Estimates, from a fitted model

The ML-estimated indentation hardness shown by HfScTiNbC5N [Fm-3m] is 22 GPa. As discussed, the ML-estimated hardness of Zr$_3$Ga$_4$ (space group Immm) is 4.90 gigapascals.